Surrogate-model predictions

compound, method, remark, result
R-3m MgCN2(01-12) on Cmc21 Rb2Se3(110), ML-estimated r2SCAN+rVV10, -, separation work 0.3 J m⁻²
Pbam Ti9Se2(100) on P42/nmc ZrO2(100), ML-estimated r2SCAN+rVV10, this method failed a lab check: work of separation, separation work 2.49 J m⁻²
Pm-3m NbRh3(100)/I4/mmm WSi2(001) stack, ML-estimated r2SCAN+rVV10, -, separation work 5.15 J m⁻²
Pnma Ni2Si(001)/Pnma BaBr2(100) stack, ML-estimated r2SCAN+rVV10, this method failed a lab check: work of separation, separation work 0.69 J m⁻²
Pmmn RuB2(001)/I4/mmm MoSi2(101) stack, ML-estimated r2SCAN+rVV10, -, separation work 3.75 J m⁻²
Pnnm NiSb2(010) on P63/mmc BN(0001), ML-estimated r2SCAN+rVV10, this method failed a lab check: work of separation, separation work 0.32 J m⁻²
SiC(10−10) (4H type) covered by Ni(001), ML-estimated r2SCAN+rVV10, this method failed its lab check, ideal work of separation (W_sep) 3.84 J m⁻²
Pa-3 CuS2(110) on R-3m CuAlO2(01-12), ML-estimated r2SCAN+rVV10, this method failed a lab check: work of separation, separation work 0.81 J m⁻²
Pm-3m FeCo(110)/Fm-3m K2O(111) stack, ML-estimated r2SCAN+rVV10, this method failed a lab check: work of separation, separation work 0.71 J m⁻²
Im-3m Na(110)/P2_1/m TaS3(10-1) stack, ML-estimated r2SCAN+rVV10, -, separation work 1.02 J m⁻²
Fm-3m TiC(100)/Fm-3m Pb(111) stack, ML-estimated r2SCAN+rVV10, -, separation work 1.28 J m⁻²
R-3m Bi2Te3(0001) on R3m InGaZnO4(11-20), ML-estimated r2SCAN+rVV10, -, separation work 0.43 J m⁻²
Fm-3m Ir(111)/R-3m RbTmO2(0001) stack, ML-estimated r2SCAN+rVV10, this method failed a lab check: work of separation, separation work 0.55 J m⁻²
R-3m As(0001)/P6_3/mmc LiO(10-10) stack, ML-estimated r2SCAN+rVV10, this method failed a lab check: work of separation, separation work 0.3 J m⁻²
orthorhombic perovskite-structured LaGaO3(120) covered by CuPd(110), ML-estimated r2SCAN+rVV10, this method failed a lab check: a work of adhesion's change between two substrates, ideal work of separation (W_sep) 1.37 J m⁻²
P6_3/mmc Tl(10-10)/Pnma CaH2(100) stack, ML-estimated r2SCAN+rVV10, this method failed a lab check: work of separation, separation work 0.49 J m⁻²
P-4m2 AlInP2(100) [zincblende (110)] on Cmc21 Ag5SbS4(010), ML-estimated r2SCAN+rVV10, -, separation work 0.9 J m⁻²
Immm V3B4(110) on P63mc BeO(10-10), ML-estimated r2SCAN+rVV10, this method failed a lab check: work of separation, separation work 1.24 J m⁻²
anti-anatase-structured Mo2N(100) covered by Y(0001), ML-estimated r2SCAN+rVV10, "this method has passed no lab check, and failed one on pairs that react", ideal work of separation (W_sep) 2.91 J m⁻²
Ibam V6Si5(011)/Pnma PtSi(101) stack, ML-estimated r2SCAN+rVV10, -, separation work 3.29 J m⁻²
I4/mmm MoSi2(101)/Fd-3m HfW2(110) stack, ML-estimated r2SCAN+rVV10, -, separation work 4.96 J m⁻²
P-4m2 Ga2AsP(112) [zincblende (110)]/Pnma PrScO3(100) stack, ML-estimated r2SCAN+rVV10, -, separation work 1.44 J m⁻²
P-6m2 WC(10-10)/P-3m1 Nd2O3(0001) stack, ML-estimated r2SCAN+rVV10, this method failed a lab check: work of separation, separation work 1.58 J m⁻²
Pm-3m NiAl(110)/Fm-3m AgBr(110) stack, ML-estimated r2SCAN+rVV10, this method failed a lab check: work of separation, separation work 1.25 J m⁻²
Hf(0001) on ZrSi(111) (FeB structure), ML-estimated r2SCAN+rVV10, "this method has passed no lab check, and failed one on pairs that react", ideal work of separation (W_sep) 3.45 J m⁻²
I4/mcm Mo5Ge3(101) on Pm-3m BaMoO3(111), ML-estimated r2SCAN+rVV10, -, separation work 3.24 J m⁻²
Pm-3n V3Sb(100)/Immm V3B4(001) stack, ML-estimated r2SCAN+rVV10, -, separation work 4.97 J m⁻²
I-42d CuInSe2(110)/I4/mmm Sm2O2Te(103) stack, ML-estimated r2SCAN+rVV10, -, separation work 0.64 J m⁻²
Cmcm YGe3(010)/F-43m ZnS(110) stack, ML-estimated r2SCAN+rVV10, this method failed a lab check: work of separation, separation work 1.33 J m⁻²
P63/mmc Tc(0001) on P63mc ZnS(0001)B, ML-estimated r2SCAN+rVV10, this method failed a lab check: work of separation, separation work 2.36 J m⁻²
Fd-3m LuRh2(111)/P6_3/mmc Ti2AlN(0001) stack, ML-estimated r2SCAN+rVV10, -, separation work 5.6 J m⁻²
F-43m TmNiSb(100) on Pm-3m SrTiO3(100), ML-estimated r2SCAN+rVV10, -, separation work 1.68 J m⁻²